Machine-learning estimates, not calculations

Formula	Symmetry	Case	Method	Remark	Result
wurtzite GaN	#186	nearest-neighbor As_N–C_i pair	estimated DFT-HSE06	-	binding energy (positive if they attract) (As_N(0) + C_i(+1) → As_N–C_i(+1)) 0.37 eV
SiC	P63mc	Nb migration by the interstitial mechanism, 4H, charge +2	estimated DFT-r2SCAN	-	migration barrier 2.81 eV
hexagonal BN	-	nearest-neighbor In_B–Ti_B pair	estimated DFT-HSE06	shallow levels aren't counted	transition level above valence band (-1/-2) 5.28 eV
diamond cubic Si	Fd-3m	Ag on Si's site next to Sn on Si's site	ML-estimated DFT-HSE06	-	binding energy (positive if they attract) (Ag_Si(0) + Sn_Si(0) → Ag_Si–Sn_Si(0)) 0.29 eV
α-quartz SiO2	#154	nearest-neighbor Nb_Si–Cu_i pair	ML-predicted DFT-HSE06	-	binding energy (positive if they attract) (Fermi level at mid-gap) -0.1 eV
monoclinic HfO2	#14	nearest-neighbor Li_Hf–Sn_Hf pair	ML-estimated DFT-HSE06	shallow levels aren't counted	transition level above valence band (+1/0) 0.66 eV
monoclinic ZrO2	#14	nearest-neighbor Mn_Zr–v_Zr pair	estimated DFT-HSE06	shallow levels aren't counted	transition level below conduction band (-1/-2) 3.22 eV
θ-Al2O3	-	vacancy-mediated P diffusion on the O sublattice, singly negative	estimated DFT-r2SCAN	-	migration barrier 4.32 eV
bixbyite In2O3	-	nearest-neighbor Ta_In–N_i pair	surrogate DFT-HSE06	shallow levels aren't counted	transition level above valence band (+4/+3) 0.45 eV
rhombohedral AlLaO3	-	nearest-neighbor Ga_Al–Mg_Al pair	ML-DFT-HSE06	shallow levels aren't counted	transition level above valence band (0/-1) 0.37 eV
β-Si3N4	-	nearest-neighbor C_Si–C_Si pair	estimated DFT-HSE06	shallow levels aren't counted	transition level above valence band (-2/-4) 4.86 eV
wurtzite AlN	P63mc	N on Al's site next to a vacancy of Al	estimated DFT-HSE06	-	binding energy (positive if they attract) (N_Al(+1) + v_Al(0) → N_Al–v_Al(+1)) 2 eV